Machine-learning estimates (not simulated directly)

[ML-r²SCAN with spin–orbit coupling] triclinic MoSe3OBr in P-1, triclinic: conduction spin splitting coefficient α = 0.0000 eV Å